Q: What does ML-r²SCAN with HSE06's shift give for amorphous Ge20Si20Se60 (remark: a learned potential made the glass; this method failed a lab check)?
A: The estimated Tauc gap is 1.75 eV.

Q: What does ML-r²SCAN with HSE06's shift give for amorphous Si87Hf13 oxide (remark: a learned potential made the glass; this method failed a lab check)?
A: The estimated Tauc gap is 6.60 eV.

Task: estimate the ML-r²SCAN+rVV10 result for melt-quenched amorphous Si-Hf-Mg-Ti-O (cation ratio Si:Hf:Mg:Ti = 37:30:24:9) (remark: a learned potential made the glass).
Answer: formation energy -3.23 eV/atom

Task: estimate the ML-r²SCAN result for a neutral vacant Ni site (Va_Ni) in Zn2Ni [P-62m, No. 189] (Ni-rich).
Answer: formation energy 0.72 eV

Task: estimate the ML-r²SCAN+rVV10 result for Bi3FeLi22Se7 [P-1, No. 2].
Answer: estimated band gap 0.73 eV

Q: What does ML-r²SCAN, quasi-harmonic to first order give for CoTiSb [F-43m, No. 216]?
A: The mean linear thermal expansion at 300 K by r2SCAN is 7.9 10⁻⁶/K.

Q: What does ML-r²SCAN+rVV10 give for melt-quenched amorphous (Ge0.62Hf0.38)O2 (remark: a learned potential made the glass)?
A: The density is 5.89 g/cm³.

Q: What does ML-r²SCAN give for Cr2BiNaO8(100) [I-4m2, No. 119]?
A: The surface energy is 0.27 J/m2.

Task: estimate the ML-r²SCAN result for amorphous Ti88B12 (remark: a learned potential made the glass; the modulus is about 15% above a fully relaxed glass's).
Answer: Young's modulus 103 GPa

Q: What does ML-r²SCAN with hybrid band edges give for the GaN/Si0.8Ti0.2O2 interface (remark: a learned potential made the glass; this method failed a lab check)?
A: The electron barrier is 2.43 eV.

Q: What does ML-r²SCAN+rVV10 give for La3SbN [P4/mbm, No. 127]?
A: The formation energy is -1.28 eV/atom.

Task: estimate the ML-r²SCAN+rVV10 result for GaSc4PSe2 [I4/mmm, No. 139].
Answer: bulk modulus 87 GPa